Neural-network predictions (not calculations)

## Ag2In2TiS4 (silver indium titanium sulfide) (space group P42/mcm, no. 132), (211) surface plane
ML-r2SCAN+rVV10 results
surface energy γ: 0.34 J m-2

## CrNi14Sn (space group P4/mmm), (101) surface
an ML model of the study of adsorption in HSE06+D4 (starting from r2SCAN's structures) results
H* adsorption energy ΔE_ads (hybrid DFT, HSE06+D4): -0.90 eV

## BaCa3Co4N12 (barium calcium cobalt nitride) (space group P-1, no. 2)
ML-DD-RSH-CAM results
predicted bandgap energy: 1.76 eV

## Ni3Si(110) (Pm-3m)/Al4C3(0001) (R-3m) interface
ML-r2SCAN+rVV10 with HSE06 band edges results
remark: this method failed a lab check
n-type SBH: 0.88 eV

## Tl(0001) bonded to NbN(110)
ML-r2SCAN+rVV10 results
remark: this method failed a lab check
work of separation (WoS): 1.60 J m-2

## Cs3K2NaI6 (cesium potassium sodium iodide) (space group C2/m, no. 12)
ML-r2SCAN meta-GGA results
ΔE_f: -1.68 eV/atom

## Ba6N2Te3 (space group R-3c)
ML-HSE06 hybrid DFT results
predicted bandgap energy: 2.14 eV

## LiTcF5 (lithium technetium fluoride) (space group C2/c, no. 15), vanadium-for-Tc substitution
ML-r2SCAN+rVV10 with HSE06 band edges results
remark: further charges may be stable
ε(−/0) − E_v: 2.88 eV

## amorphous Al69B17Hf14 oxide
ML-r2SCAN with HSE06's shift results
remark: a learned potential made the glass; this method failed a lab check
predicted band gap energy by the Tauc method: 6.07 eV

## Sc2Se3(001) (Fddd)/Ta2Ni(110) (I4/mcm)
ML-r2SCAN+rVV10 results
remark: this method failed a lab check
work of interfacial separation: 2.44 J m-2

## rubidium dititanate (space group P-43m, no. 215), O monovacancy
ML-DD-RSH-CAM results
remark: further charges may be stable
ε(0/+) − E_v: 5.54 eV

## Ti2Ta2C3 (titanium tantalum carbide) (space group C2/m, no. 12)
ML-r2SCAN meta-GGA results
predicted bandgap energy: 0.00 eV

## Ge/InxAl1−xAs (x = 0.6875) on a (001) Ge substrate
ML-HSE06 + spin-orbit coupling results
remark: this method failed a lab check
conduction-band offset (second layer minus the first layer): -0.13 eV

## YInF6 (yttrium indium fluoride) (space group Fm-3m, no. 225)
ML-r2SCAN meta-GGA results
effective mass of electrons: 0.64 m_0

## amorphous Y50Pd20Si18Ti12 oxide
an ML model of a learned potential results
mass density (ρ): 4.45 g/cm3

## PtIr2O6 (platinum iridium oxide) (space group P42/mnm, no. 136), (101) surface plane
ML-RPBE results
nitrogen adsorption energy calculated with the RPBE functional: 0.89 eV

## glassy Ge–Te–Se (11 at.% Ge, 80 at.% Te and 9 at.% Se)
ML-r2SCAN+rVV10 results
remark: a learned potential made the glass
ΔE_f: 0.08 eV/atom

## LiBaTa2Te6 (lithium barium tantalum telluride) (space group P4/mmm, no. 123), (101) surface plane
ML-r2SCAN+rVV10 results
surface energy γ: 0.36 J m-2

## Rb4Na3Mg4Ru2F22 (space group C2/m)
ML-r2SCAN meta-GGA results
predicted bandgap energy: 0.55 eV

## Sr3Mn3Si2C3 (space group P4/mmm, no. 123)
ML-GGA-PBEsol results
compression modulus: 90 GPa

## Pt(001) bonded to LaInO3(001)
ML-r2SCAN+rVV10 with HSE06 band edges results
n-type SBH: 2.11 eV

## Ti2Rh3Sn2 intermetallic (space group R3m, no. 160)
ML-DFT-LDA results
predicted bandgap energy: 0.00 eV

## KS4Te3 (space group Pm-3m, no. 221)
ML-GGA-PBEsol results
modulus of rigidity: 13.8 GPa

## Pd4Au3In intermetallic (space group P4/mmm, no. 123), (001) surface plane
ML-r2SCAN meta-GGA results
E_ads(O) from r2SCAN: 2.21 eV